1. Li$_{3}$NbSn$_{13}$Pt$_{3}$ [Cmmm, No. 65]: ML-r2SCAN shear elastic modulus 30.4 GPa
2. P42/ncm AuI(001) on P-4m2 InGaSb2(100) [zincblende (110)]: ML-r2SCAN+rVV10 with HSE06 band edges barrier height for holes going from AuI to InGaSb$_{2}$ -0.83 eV
3. Cu$_{3}$Sn [P$\bar{3}$m1, No. 164]: ML-r2SCAN intrinsic resistivity at 300 K 7.2 μΩ-cm
4. GeNb5MoTeS6 [R3m]: ML-r2SCAN shear elastic modulus 39.4 GPa
5. Y3Be2B4 [P-3m1]: ML-r2SCAN+D4 shear elastic modulus 72 GPa
6. Bi$_{2}$FeInO$_{6}$ [R$\bar{3}$, No. 148], (10$\bar{1}$1) slab, from the bulk band edges: ML-r2SCAN+U ionisation energy 5.38 eV
7. amorphous Al$_{26.4}$Zr$_{6.4}$Ti$_{4.9}$O$_{62.3}$: ML-r2SCAN+rVV10 (remark: a learned potential made the glass) ρ 3.77 g/cm3
8. In$_{2}$CaO$_{4}$ [I4$_{1}$/a, No. 88], Er replacing Ca ($\mathrm{Er_{Ca}}$): ML-r2SCAN with HSE06 band edges (remark: further charges may be stable; 4f levels left out) (+/0) charge transition level above the VBM 3.29 eV
9. hexagonal molybdenum diselenide (0001)/scheelite-type hafnium germanate (112) heterojunction, fit 2: ML-r2SCAN+rVV10 with HSE06 band edges barrier height for holes going from MoSe$_{2}$ to HfGeO$_{4}$ 3.11 eV
10. Hg$_{2}$BeTe$_{3}$ [Im$\bar{3}$, No. 204], (Hg_Te + Te_Hg) defect complex, charge: 0: ML-r2SCAN+rVV10 formation energy of a close antisite pair 2.40 eV
11. Sn2BNSe2 [P21]: ML-r2SCAN (remark: without LO-TO splitting) ω$_{max}$(Γ) 1572 1/cm
12. Ba$_{3}$MnSe$_{4}$ [I$\bar{4}$2m, No. 121]: ML-r2SCAN K$_{0}$ 37.2 GPa
13. RhF3 [R-3c], Cl on F's site: ML-DD-RSH-CAM (remark: further charges may be stable) (+/0) charge transition level above the VBM 0.67 eV
14. Zr$_{4}$Mn$_{15}$Ge$_{7}$N$_{9}$ [I$\bar{4}$2d, No. 122]: ML-r2SCAN bare plasma frequency ω$_{pl}$ 1.41 eV
15. zinc oxide (0001) covered by HfSn: ML-r2SCAN with HSE06 band edges (remark: this method failed a lab check) n-type barrier height -0.78 eV
16. Pr$_{2}$Co$_{2}$O$_{7}$ [Fd$\bar{3}$m, No. 227]: ML-HSE06 (remark: 4f levels left out) predicted E$_{gap}$ 1.44 eV